Output of a DFT surrogate for materials that may not exist (not first-principles results)

With an ML model of a dielectric-dependent hybrid + SOC, we obtain for the SrGeO3/AgTa0.5Nb0.5O3 interface, pseudomorphic on LaAl0.75Sc0.25O3(001) (remark: this method failed a lab check) a conduction-band edge of AgTa0.5Nb0.5O3 above that of SrGeO3 of 0.8 eV.
Calculations on the PbZrO3/LaSc0.5In0.5O3 interface, pseudomorphic on Ba0.5Sr0.5Zr0.25Sn0.75O3(001) with an ML model of a dielectric-dependent hybrid + SOC (remark: this method failed a lab check) yield a conduction-band edge of LaSc0.5In0.5O3 above that of PbZrO3 of 2.2 eV.
Calculations on the La0.5Y0.5ScO3/SrSnO3 interface, pseudomorphic on BaSnO3(001) with an ML model of a dielectric-dependent hybrid + SOC (remark: this method failed a lab check) yield a conduction-band edge of SrSnO3 above that of La0.5Y0.5ScO3 of -2.7 eV.
Calculations on the Sr0.5Ca0.5HfO3/Ba0.5Sr0.5Hf0.75Ti0.25O3 interface, pseudomorphic on GdGaO3(001) with an ML model of a dielectric-dependent hybrid + SOC (remark: this method failed a lab check) yield a conduction-band edge of Ba0.5Sr0.5Hf0.75Ti0.25O3 above that of Sr0.5Ca0.5HfO3 of -1.6 eV.
With an ML model of a dielectric-dependent hybrid + SOC, we obtain for LaScO3/Ba0.5Sr0.5Hf0.25Ti0.75O3 on PbZr0.25Ge0.75O3(001) (remark: this method failed a lab check) a conduction-band edge of Ba0.5Sr0.5Hf0.25Ti0.75O3 above that of LaScO3 of -2.7 eV.
With an ML model of a dielectric-dependent hybrid + SOC, we obtain for β-Al1.25In0.5Ga0.25O3/β-Ga2O3 on β-AlIn0.5Ga0.5O3(010) (remark: this method failed a lab check) a conduction-band edge of β-Ga2O3 above that of β-Al1.25In0.5Ga0.25O3 of -0.4 eV.
With an ML model of a dielectric-dependent hybrid + SOC, we obtain for the AgNbO3/LaGa0.5Sc0.5O3 interface, pseudomorphic on Ba0.5Sr0.5TiO3(001) (remark: this method failed a lab check) a conduction-band edge of LaGa0.5Sc0.5O3 above that of AgNbO3 of 3.5 eV.
Calculations on the Sr0.5Ca0.5TiO3/Sr0.5Ca0.5ZrO3 interface, pseudomorphic on SrTiO3(001) with an ML model of a dielectric-dependent hybrid + SOC (remark: this method failed a lab check) yield a conduction-band edge of Sr0.5Ca0.5ZrO3 above that of Sr0.5Ca0.5TiO3 of 1.7 eV.